These calculated values have been blurred a little, so none is exact

* wurtzite ZnO (P63mc), vacancy of O next to a vacancy of O: approximate HSE association energy for neutral defects (energy cost of separating the pair) -0.26 eV
* m-ZrO2, pair made of a substitutional Ti impurity at the Zr site and F at an interstitial site: approximate HSE (remark: Ti_Zr–F_i can rearrange into a lower defect; F_i can rearrange into a lower defect) association energy for (Ti_{Zr}–F_{i})²⁻ from Ti_{Zr}⁻ + F_{i}⁻ (energy cost of separating the pair) -0.15 eV
* cubic Y2O3, pair made of a substitutional Hf impurity at the Y site and an O interstitial: approximate HSE association energy for (Hf_{Y}–O_{i})⁻ from Hf_{Y}⁺ + O_{i}²⁻ (energy cost of separating the pair) 0.54 eV
* zinc-blende SiGe (F-43m), As on Si's site next to Ga on Si's site, an ordered alloy: approximate HSE (remark: As_Si–Ga_Si(0) can rearrange into a lower defect) association energy for (As_{Si}–Ga_{Si})⁰ from As_{Si}⁺ + Ga_{Si}⁻ (energy cost of separating the pair) 0.22 eV
* monoclinic HfO2 (P21/c), Mg on Hf's site next to Ti on Hf's site: approximate HSE (remark: Mg_Hf–Ti_Hf(-4) may not be converged) association energy for Fermi energy at the conduction band edge (energy cost of separating the pair) -0.82 eV
* zircon (ZrSiO4), pair made of a substitutional N impurity at the O site and a substitutional P impurity at the Si site: approximate HSE association energy for (N_{O}–P_{Si})²⁻ from N_{O}⁻ + P_{Si}⁻ (energy cost of separating the pair) 0.31 eV
* ZnGaInO4 (P2/m, monoclinic), pair made of a substitutional W impurity at the In site and a Zn antisite on the Ga site, ordered mixed crystal: approximate HSE association energy for (W_{In}–Zn_{Ga})⁺ from W_{In}²⁺ + Zn_{Ga}⁻ (energy cost of separating the pair) 0.88 eV
* Ge, pair made of a substitutional N atom and a substitutional S atom: approximate HSE association energy for neutral defects (energy cost of separating the pair) 1.54 eV
* AlN, pair made of a substitutional Hf impurity at the Al site and a missing N atom: approximate HSE association energy for (Hf_{Al}–v_{N})³⁺ from Hf_{Al}⁺ + v_{N}²⁺ (energy cost of separating the pair) -0.71 eV
* alpha-Al2O3 (R-3c), Ti on Al's site next to Zr on Al's site: approximate HSE association energy for Fermi energy at mid-gap (energy cost of separating the pair) 0.26 eV
* Si, pair made of N at an interstitial site and O at an interstitial site: approximate HSE association energy for neutral defects (energy cost of separating the pair) 1.44 eV
* sinoite (Si2N2O), pair made of an O antisite on the N site and an O antisite on the N site: approximate HSE (remark: the host may rearrange around O_N–O_N(0)) association energy for (O_{N}–O_{N})⁰ from O_{N}⁻ + O_{N}⁺ (energy cost of separating the pair) 2.04 eV
* α-quartz GeO2 (P3121), Al on Ge's site next to F on O's site: approximate HSE (remark: Al_Ge–F_O(-2) is lower with its parts further apart) association energy for Fermi energy at the conduction band edge (energy cost of separating the pair) -0.74 eV
* α-SnO (P4/nmm), F on O's site next to In on Sn's site: approximate HSE association energy for (F_{O}–In_{Sn})⁰ from F_{O}⁺ + In_{Sn}⁻ (energy cost of separating the pair) 0.07 eV
* wurtzite GaN (P63mc), B on Ga's site next to Mn on Ga's site: approximate HSE association energy for (B_{Ga}–Mn_{Ga})⁰ from B_{Ga}⁰ + Mn_{Ga}⁰ (energy cost of separating the pair) 0.15 eV
* hexagonal La2O3, pair made of a substitutional Hf impurity at the La site and a missing La atom: approximate HSE (remark: Hf_La–v_La(-4) may not be converged) association energy for (Hf_{La}–v_{La})⁴⁻ from Hf_{La}⁻ + v_{La}³⁻ (energy cost of separating the pair) 0.36 eV
* ordered Hf0.5Zr0.5O2 (Pc, monoclinic), pair made of a substitutional F impurity at the O site and a substitutional Sc impurity at the Hf site, ordered mixed crystal: approximate HSE association energy for neutral defects (energy cost of separating the pair) 4.16 eV
* 4H-SiC (P63mc, hexagonal), pair made of a substitutional B impurity at the Si site and a substitutional Mg impurity at the Si site: approximate HSE (remark: B_Si–Mg_Si can rearrange into a lower defect) association energy for (B_{Si}–Mg_{Si})⁺ from B_{Si}⁰ + Mg_{Si}⁺ (energy cost of separating the pair) 0.75 eV
* bixbyite In2O3, pair made of a substitutional Sn impurity at the In site and a missing In atom: approximate HSE association energy for (Sn_{In}–v_{In})²⁻ from Sn_{In}⁺ + v_{In}³⁻ (energy cost of separating the pair) 1.21 eV
* α-quartz SiO2 (P3221), Al on Si's site next to N on O's site: approximate HSE association energy for (Al_{Si}–N_{O})²⁻ from Al_{Si}⁻ + N_{O}⁻ (energy cost of separating the pair) -2.26 eV
* CuAu-I ordered InGaAs2 (P-4m2), Si on In's site next to a vacancy of Ga, an ordered alloy: approximate HSE (remark: Si_In–v_Ga(0) may not be converged; Si_In–v_Ga can rearrange into a lower defect; v_Ga can rearrange into a lower defect) association energy for neutral defects (energy cost of separating the pair) 1.12 eV
* rutile SnO2 (P42/mnm, tetragonal), pair made of a substitutional N impurity at the O site and a substitutional Sb impurity at the Sn site: approximate HSE (remark: N_O–Sb_Sn(+6) may not be converged; the host may rearrange around N_O–Sb_Sn(+6); N_O(+5) can rearrange into a lower defect; N_O(+5) may not be converged; the host may rearrange around N_O(+5)) association energy for (N_{O}–Sb_{Sn})⁶⁺ from N_{O}⁵⁺ + Sb_{Sn}⁺ (energy cost of separating the pair) -0.29 eV
* β-Ga2O3 (C2/m), Zr on Ga's site next to interstitial O: approximate HSE association energy for (Zr_{Ga}–O_{i})²⁺ from Zr_{Ga}⁺ + O_{i}⁺ (energy cost of separating the pair) -0.47 eV
* fluorite CaF2, pair made of a substitutional La impurity at the Ca site and H at an interstitial site: approximate HSE (remark: the host may rearrange around La_Ca–H_i(-2); the host may rearrange around La_Ca(-2); some electrons of La_Ca(-2) may be the host's own; a lower state of La_Ca(-2) may be missing) association energy for Fermi energy at the conduction band edge (energy cost of separating the pair) -0.2 eV
* GaAs, pair made of an As antisite on the Ga site and a substitutional Sn impurity at the Ga site: approximate HSE association energy for (As_{Ga}–Sn_{Ga})⁺ from As_{Ga}⁰ + Sn_{Ga}⁺ (energy cost of separating the pair) -0.15 eV
* cubic BAs (F-43m, cubic), pair made of a substitutional C impurity at the As site and a substitutional C impurity at the As site: approximate HSE association energy for Fermi energy at the valence band edge (energy cost of separating the pair) -0.08 eV